None of the values below was calculated or measured; each is a machine-learned estimate of what the named method would yield. Some random noise has been added.

For the Li(110)/rock salt-type HfC(110) junction incorporating an amount of O equivalent to 1/4 ML (remark: not checked against measurements), we find the ML-r2SCAN relaxed separation work to be 2.5 J/m2.
The value we adopt for the ML-r2SCAN relaxed work of separation of a layer of Y(0001) on a substrate of polar orthorhombic hafnia-type HfO2(210) with a sheet density of 8.8e14 N atoms per cm² sandwiched between them (remark: not checked against measurements) is 2.2 J/m2.
For reference, the ML-HSE06 association energy (energy released on pairing, with all species neutral) for H at an interstitial site as a nearest neighbour of a single vanadium interstitial in GaSb (F-43m) is 2.00 eV.
What does ML-r2SCAN give for the solute segregation energy (energy with the dopant at its preferred interface site less that with it in the semiconductor) of In on a host lattice site sitting between the ScPt3 film and the Si(111) surface (remark: an idealized interface)? -1.0 eV.
What does ML-r2SCAN+rVV10 give for the work of separation of the Cu(111)-on-BaO-ended cubic perovskite-type BaZrO3(001) interface carrying 5.7 S atoms per square nanometre (remark: this method failed a lab check: a work of adhesion's change between two substrates)? 0.5 J/m².
According to ML-r2SCAN, the segregation energy for one C atom in place of a host Si atom at the boundary between Si(001) and a film of amorphous B0.9Hf0.1O1.55 (remark: an idealized interface; a learned potential made the glass) equals -1.3 eV.
Note on the nearest-neighbour configuration of O at an interstitial site and an interstitial N atom in MgO: binding energy (cost of moving the two defects far apart, all species neutral) with ML-HSE06 is 1.7 eV.
The pairing energy (isolated neutral defects minus neutral pair, positive if bound) obtained with ML-HSE06 for Ni occupying one Si site directly beside the Li_Ge substitutional defect in SiGe is about 1.1 eV.
Here the neutral-pair binding energy (positive when the pair is more stable than its separate neutral parts) for the 1NN complex of the Ti vacancy with Sr on the Ti sublattice in anatase TiO2 is given by ML-HSE06 as 0.3 eV.
We consider the PdGa/Si(110) interface with the S_Si substitutional defect (remark: an idealized interface), for which the ML-r2SCAN interfacial segregation energy (energy at the preferred interface site, taking the semiconductor interior as zero) is -2.1 eV.
ML-r2SCAN predicts the segregation energy per dopant atom for an interstitial Li atom at the buried interface of amorphous ErLaO3-covered Si(001) (remark: an idealized interface; a learned potential made the glass) to be -2.12 eV.
In this work, the defect-pair binding energy (all species neutral, positive for attraction) for interstitial Li and H on the Sb sublattice side by side in zinc-blende GaSb at the ML-HSE06 level is 1.1 eV.
For the defect-defect binding energy for substitutional C on the O site and an interstitial Mn atom on neighbouring sites in θ-Al2O3 (remark: all defects neutral), the ML-HSE06 value is about 5.3 eV.
